compound  space group  method  conduction-band effective mass [m_e]
PbSi3O8  P3221  ML-r²SCAN  1.06